Surrogate-model predictions

Formula; Space group; System; Method; Remark; Result
bixbyite diindium trioxide; Ia-3, No. 206; C_{O}–Mn_{i} pair; ML-predicted HSE06; shallow levels aren't counted; E(+3/+2) - E_VBM 2.06 eV
rutile titanium(IV) oxide; -; Ca_{Ti}–Fe_{Ti} pair; ML-HSE06; shallow levels aren't counted; E(0/−1) - E_VBM 0.57 eV
theta-aluminum(III) oxide; -; Se_{O}–V_{O} pair; estimated HSE06; shallow levels aren't counted; E(+4/+3) - E_VBM 0.08 eV
4H-SiC; P63mc; P on C's site next to Pd on C's site; ML-HSE06; shallow levels aren't counted; E(+1/0) - E_VBM 1.64 eV